Approximate values: calculated results with some random noise added.

Our approximate HSE06 hybrid DFT estimate of the E_m (3D) for interstitial B (B_i) diffusion in zincblende zinc(II) selenide (singly positive) is 0.5 eV.
The migration barrier in the (0 0 1) plane for Al migration by the interstitial mechanism in ZnO (P63mc, wurtzite, charge +3) (remark: In r2SCAN a form with the displaced host atom further from the guest, or the host further rearranged, lies up to 0.3 eV below the lowest compact form), according to approximate HSE06 hybrid DFT, is 1.76 eV.
The E_m (3D) that approximate HSE06 hybrid DFT assigns to interstitial Au (Au_i) diffusion in zincblende boron nitride (singly positive) is 3.76 eV.
If you need the E_m (3D) for interstitial W (W_i) diffusion in ordered zincblende SiGe (net charge 0) (remark: At the highest saddle the closed shell isn't the lowest electronic state; If the spin changes on the way, to 2 unpaired electrons, the barrier in r2SCAN could be as low as 2.16 eV; If the spin changes on the way, to 2 unpaired electrons, the barrier in HSE06 could be as low as 2.18 eV; If the spin changes on the way, to 4 unpaired electrons, the barrier in r2SCAN in the smaller cell could be as low as 2.20 eV), approximate HSE06 hybrid DFT gives about 2.2 eV.
We report the approximate r2SCAN meta-GGA migration barrier E_m in the [0 1 0] direction for Ga migration by the vacancy mechanism in ZrO2 (P21/c, monoclinic, on Zr's site, paired with a vacancy of Zr, charge -5) (remark: The guest and the vacancy have formal charges of one sign, so they may repel, and be kept together only by the definition) as 2.89 eV.
System: interstitial K (K_i) diffusion in diamond-cubic germanium (singly positive); functional: approximate r2SCAN meta-GGA; E_m (3D): about 1.42 eV.
The approximate r2SCAN meta-GGA functional places the E_m (3D) for Ru migration by the vacancy mechanism in Mo (Im-3m, bcc, on Mo's site, paired with a vacancy of Mo) at about 1.1 eV.
For interstitial Sn (Sn_i) diffusion in hexagonal lanthana (net charge +4), the approximate r2SCAN meta-GGA migration barrier in the (0 0 1) plane is about 1.19 eV.
Our approximate HSE06 hybrid DFT estimate of the E_m (3D) for interstitial Hf (Hf_i) diffusion in fluorite-type calcium fluoride (doubly positive, unpaired electrons: 2) is about 2.73 eV.
Within the approximate r2SCAN meta-GGA approximation, the migration barrier in the (0 0 1) plane for Ge migration by the interstitial mechanism in BN (P63/mmc, hexagonal, charge 0, unpaired electrons: 2) takes the value 0.20 eV.
The migration barrier in the (0 0 1) plane for Se migration by the vacancy mechanism in WS2 (P63/mmc, bulk 2H, on S's site, paired with a vacancy of S, charge 0) (remark: At the highest saddle the closed shell isn't the lowest electronic state; If the spin changes on the way, to 2 unpaired electrons, the barrier in r2SCAN could be as low as 3.18 eV; If the spin changes on the way, to 2 unpaired electrons, the barrier in HSE06 could be as low as 3.23 eV), according to approximate r2SCAN meta-GGA, is about 3.19 eV.
In the approximate HSE06 hybrid DFT description of Ni migration by the interstitial mechanism in ZrSiO4 (I41/amd, zircon-type, charge +2, unpaired electrons: 2), the migration barrier E_m in the [0 0 1] direction is 0.61 eV.
Entry for Ti migration by the interstitial mechanism in C (Fd-3m, diamond-cubic, charge 0): approximate HSE06 hybrid DFT E_m (3D) = about 1.36 eV.
Within approximate r2SCAN meta-GGA, the migration barrier E_m in the [0 0 1] direction for interstitial Na (Na_i) diffusion in α-quartz silicon dioxide (singly positive) comes to 0.21 eV.
Result for interstitial Pt (Pt_i) diffusion in tetragonal stannous oxide (net charge 0), approximate HSE06 hybrid DFT level, migration barrier in the (0 0 1) plane: 0.52 eV.
Based on approximate HSE06 hybrid DFT, the migration barrier E_m in the [0 0 1] direction for Co migration by the interstitial mechanism in Al2O3 (R-3c, corundum, charge +3) (remark: At the highest saddle the closed shell isn't the lowest electronic state; If the spin changes on the way, to 4 unpaired electrons, the barrier in r2SCAN in the smaller cell could be as low as 4.15 eV; If the spin changes on the way, to 2 unpaired electrons, the barrier in r2SCAN could be as low as 3.87 eV; If the spin changes on the way, to 2 unpaired electrons, the barrier in HSE06 could be as low as 3.60 eV) is estimated at 4.4 eV.
The approximate r2SCAN meta-GGA data give the E_m (3D) for interstitial N (N_i) diffusion in zincblende zinc sulphide (singly positive, unpaired electrons: 2) (remark: If the spin changes on the way, to 0 unpaired electrons, the barrier in r2SCAN could be as low as 1.32 eV; If the spin changes on the way, to 0 unpaired electrons, the barrier in HSE06 could be as low as 1.35 eV; In r2SCAN, in the smaller cell, this record's own spin lies at only 1.59 eV at the highest saddle of the path with 0 unpaired electrons) as about 1.59 eV.
The approximate HSE06 hybrid DFT value of the E_m (3D) for F migration by the interstitial mechanism in ZnSe (F-43m, zinc-blende, charge -1) is about 1.3 eV.
